| Compound | Space group | System | Method | Remark | Result |
|---|---|---|---|---|---|
| tetragonal AlCd2LiTe4 | I-4, No. 82 | - | ML-r2SCAN+rVV10 | - | predicted electronic band gap 2.03 eV |
| Sr3BaO4 | Pm-3m | - | ML-r2SCAN | - | predicted electronic band gap 3.10 eV |
| Mg8Hg4Cd4SeS15 | Cm | (311) surface | ML-r2SCAN | - | surface energy γ 0.49 J m-2 |
| K2BaSnBr2Cl4 | P21/m | - | ML-G0W0 with spin-orbit coupling | - | predicted electronic band gap 5.18 eV |
| melt-quenched amorphous Te0.64Ge0.27Sb0.09 | - | - | ML-r2SCAN+D3 | a learned potential made the glass | predicted band gap E_g excluding band-tail states 0.91 eV |
| orthorhombic Mn2Zr3Ca8Te4S12(311) surface | Cmm2, No. 35 | from the bulk band edges | ML-HSE06 | - | VBM depth below vacuum 5.13 eV |
| Rb2BeSe2 | Ibam | - | ML-r2SCAN+rVV10 | - | predicted electronic band gap 3.14 eV |
| Ga0.125Al0.875N/In0.125Al0.375Ga0.5N interface, pseudomorphic on Al0.1875Ga0.8125N(0001) | - | - | ML-HSE06+SOC | this method failed a lab check | electron barrier from the first layer into the second layer -1.11 eV |